1. rhombohedral InS [No. 166], T/K = 300: ML-r2SCAN+rVV10 k_L (no isotope scattering) 11 W/mK
2. Y3Zr2PbSn2 [Cmcm]: ML-r²SCAN bulk modulus B 77 GPa
3. a-As39Ge32Sb29: ML-r²SCAN (remark: a learned potential made the glass) static relative permittivity ε_r 27
4. monoclinic Ca2PbGeTe4 [No. 8]: ML-r2SCAN+rVV10 elastic shear modulus 23 GPa
5. Immm V3B4(001) on Fd-3m ZnGa2O4(100): ML-r2SCAN+rVV10 with HSE06 band edges (remark: this method failed a lab check) Schottky barrier height for electrons 0.7 eV
6. C6H6BNO4 [P21/c], (110) surface, from the bulk band edges: ML-HSE06 VBM depth below vacuum 7.1 eV
7. monoclinic Zn4Sb3 [No. 12]: ML-r²SCAN plasma frequency ω_p 3.3 eV
8. trigonal LiSrIrF6 [No. 149]: ML-r²SCAN electronic part of the relative permittivity at the r²SCAN level 2.3
9. rhombohedral Cr2CuN [No. 160]: ML-r²SCAN estimated electronic band gap 0.0 eV
10. LaRu2(111)/6H SiC(10-10): ML-r2SCAN+rVV10 with HSE06 band edges (remark: this method failed a lab check) Schottky barrier height for electrons 1.6 eV
11. MgTe0.75Se0.25/Zn0.1875Cd0.6875Mg0.125Te interface, strained to CdTe (001): ML-HSE06 + spin-orbit coupling (remark: this method failed a lab check) CBM of Zn0.1875Cd0.6875Mg0.125Te relative to MgSe0.25Te0.75 -0.6 eV
12. NaPu2Sb3SeI [C2/m]: ML-r2SCAN+rVV10 ΔE_f -1.1 eV/atom